Estimates from a network trained on simulations

Calculations on LiNd2VO6 (#2) with ML-r2SCAN meta-GGA yield an effective hole mass of 3.5 m_0.

Calculations on Rb2AgLiBr6 (#12) with ML-r²SCAN+U+rVV10 yield an effective hole mass of 1.49 m_0.

Calculations on Sr2PbCeO6 (#10) with ML-r2SCAN meta-GGA yield an effective hole mass of 2.10 m_0.

Calculations on LaHo2AlO6 (P212121) with ML-r2SCAN meta-GGA yield an effective hole mass of 4.1 m_0.